Output of a DFT surrogate for possibly hypothetical materials:

ML-r2SCAN gives a rhombohedral Ca₃Ni₆GaB₂(011̄5) slab (R3̄m) a DFT-r2SCAN adsorption energy of atomic fluorine of -2.62 eV.
ML-r2SCAN predicts that an orthorhombic NpRhV(001) slab (Pnma) has a vacuum work function of 3.34 eV.
ML-r2SCAN predicts that the interface between NiGa and AlN(0001̄) has a γ_int of 1.87 J m⁻².
ML-r2SCAN+rVV10 with HSE06 band edges gives InP(100) covered by LaS(100) (remark: this method failed a lab check) an electron injection barrier of 0.13 eV.